# Output of a DFT surrogate for known or invented materials

Formula, Space group, Method, Total (electronic + ionic) dielectric constant
ThTeSe₄, C2/m, ML-r2SCAN and r2SCAN+rVV10, 33.8
GaTi₂TaO₈, Pc, ML-r2SCAN and HSE06, 41.7
Sr₂Ca₂Ta₂O₉, P1, ML-r2SCANh, 21.9
Rb2Be2Si2O7, Pnn2, ML-r2SCAN meta-GGA, 6.06
InAlSi2S6, P1, ML-r2SCAN and r2SCAN+rVV10, 12.5
KErTe₂, Cmcm, ML-r2SCAN and r2SCAN+rVV10, 12.2
BaNdNaSeO2, Cmcm, ML-r2SCAN and r2SCAN+rVV10, 14.4
WSe₂F₂, Cmcm, ML-r2SCAN and r2SCAN+rVV10, 9.4
BP, F4̄3m, ML-HSE06 hybrid DFT, 8.3
Mg₃Ga₁₀As₁₂, Pmma, ML-r2SCAN meta-GGA, 14.4
CdV₂O₆, P2₁, "ML-r2SCAN+U, with HSE06's ε∞", 21.9
TbCuTe₂, P2₁/c, ML-r2SCAN meta-GGA, 19.9
Mg₂CuO₃, Immm, ML-PBEsol+U, 12.9
Na₂AgBiBr₆, R3, ML-r2SCAN and r2SCAN+rVV10, 9.0
Y₂ZnO₄, Pnma, ML-r2SCAN meta-GGA, 12.8
Ca₂Pt₃O₈, C2/m, ML-r2SCAN meta-GGA, 9.5
CuGe₂N₃, Cmc2₁, ML-r2SCAN meta-GGA, 11.6
CaLa₄Y₂Ga₂MoO₁₆, Cm, ML-r2SCAN meta-GGA, 29.8
NaZn₂In₂AgF₁₂, I4̄m2, ML-r2SCAN+U and HSE06, 8.1
HgBe₇Te₈, Pnma, ML-r2SCAN meta-GGA, 10.1
La3LuTi2Se10, P312, ML-r2SCAN+rVV10, 40.3
LuFeO₃, Pnma, ML-r2SCAN+U and HSE06, 24.9
Ba₂B₂O₅, P2₁/c, ML-r2SCAN meta-GGA, 8.9
Cs2CdBr4, P21/c, ML-r2SCAN and r2SCAN+rVV10, 6.52